Approximate values: calculated results with some random noise added.

Within approximate r2SCAN, the metastable charge-state transition level (2+/+) referenced to the VBM for the Si–H complex (Si_B–H_i) in boron nitride (F-43m, no. 216) comes to about 2.51 eV.
Within the approximate HSE06 approximation, the metastable charge-state transition level (0/-) referenced to the VBM for the Ca–Ta complex (Ca_Hf–Ta_Hf) in baddeleyite-type hafnium oxide takes the value 0.14 eV.
The approximate r2SCAN value of the metastable charge-state transition level (0/-) referenced to the VBM for the Sn–vacancy complex (Sn_Ga–v_Zn) in IGZO (P2/m, no. 10, ordered alloy structure) is 0.2 eV.
For the metastable charge-state transition level (+/0) referenced to the VBM of S at the O position (S_O) in monoclinic hafnium oxide, approximate r2SCAN yields about 1.02 eV.
System: Si on Sc's site in cubic Sc2O3 (Ia-3); functional: approximate r2SCAN; metastable charge-state transition level (0/-) referenced to the VBM: 4.50 eV.
